Machine-learning estimates, not calculations

According to estimated r2SCAN, vacancy-assisted Nb on Al sites (with V_Al) in the -1 charge state in zinc-blende AlAs has a migration barrier of 1.99 eV.

At the ML-estimated r2SCAN level, I(i) carrying total charge +1 in BeO (P63mc) (wurtzite) shows a diffusion barrier of 2.04 eV.

At the ML-predicted HSE06 level, the Sn_Zn-V_Zn pair in charge state 0 in ZnSe (zinc-blende) shows a kinetic barrier to long-range diffusion of 1.64 eV.

At the surrogate HSE06 level, the interstitial Ti atom [+2] in rhombohedral YOF shows an energy barrier for diffusion (excluding formation) of 1.48 eV.

At the surrogate r2SCAN level, I(O) diffusing via V(O), q = +3 in rock-salt MgO shows a rate-limiting migration barrier of 2.99 eV.

At the ML-predicted r2SCAN level, silver migration by the interstitial mechanism in GeO2 (P3121) (α-quartz, charge 0) shows a migration barrier of 0.2 eV.

At the estimated r2SCAN level, Ni on the C site paired with a C vacancy in the +1 charge state in SiC (P63mc) (4H) shows a long-range migration barrier of 4.47 eV.

According to ML-predicted r2SCAN, Cr on the N site paired with a N vacancy in TaN (P-6m2) (WC-type) has a kinetic barrier to long-range diffusion of 4.82 eV.

According to ML-estimated r2SCAN, the interstitial Al atom [+1] in SrTiO3 (I4/mcm) (tetragonal) has an energy barrier for diffusion (excluding formation) of 1 eV.

At the ML-predicted HSE06 level, Zr in interstitial configuration in charge state +4 in GaAs (zinc-blende) shows a hopping barrier for long-range diffusion of 2.12 eV.

According to ML-estimated r2SCAN, the interstitial Ti atom, q = +2 in InGaZnO4 (ordered crystalline) has a long-range migration barrier of 1.11 eV.

At the ML-estimated r2SCAN level, vacancy-assisted S on O sites (with V_O) [0] in ZrSiO4 (zircon-type) shows a diffusion barrier of 3.9 eV.

According to estimated HSE06, vacancy-mediated Ba diffusion in Al2O3 (R-3c) (corundum, on Al's site, paired with a vacancy of Al, charge -4) has a migration energy of 2.74 eV.

At the ML-r2SCAN level, substitutional Fe on the In sublattice diffusing with a In vacancy in the -2 charge state in bixbyite In2O3 shows a migration barrier of 2.15 eV.

According to ML-r2SCAN, Na migration by the vacancy mechanism in GaP (F-43m) (zinc-blende, on Ga's site, paired with a vacancy of Ga, charge -5) has a kinetic barrier to long-range diffusion of 2.16 eV.

At the estimated r2SCAN level, Fe_Si + V_Si complex with charge 0 in Si (Fd-3m) (diamond-cubic) shows a migration barrier of 1.33 eV.

According to surrogate r2SCAN, the Te_S–V_S complex [+2] in ZnS (zinc-blende) has a migration energy of 1.95 eV.

At the ML-estimated r2SCAN level, Au interstitial, q = -1 in CaF2 (fluorite-type) shows a migration barrier of 1.08 eV.

According to estimated r2SCAN, Ti interstitial, q = +4 in ZrO2 (tetragonal) has a diffusion barrier of 2.5 eV.

According to ML-predicted r2SCAN, N migration by the interstitial mechanism in LaAlO3 (R-3c) (rhombohedral, charge +3) has a migration barrier of 0.91 eV.

According to surrogate r2SCAN, B_Cd with a neighbouring V_Cd with charge -1 in CdTe (zinc-blende) has a migration barrier of 1.83 eV.

According to estimated r2SCAN, the +2 state of the C_O-V_O pair in Y3Al5O12 (Ia-3d) (garnet) has an activation energy for migration of 1.69 eV.

At the ML-predicted r2SCAN level, migration of interstitial Fe in HfO2 (P21/c) (monoclinic, charge +4) shows a hopping barrier for long-range diffusion of 2.96 eV.

At the ML-predicted r2SCAN level, interstitial Ar atoms [0] in wurtzite ZnO shows an activation energy for migration of 0.73 eV.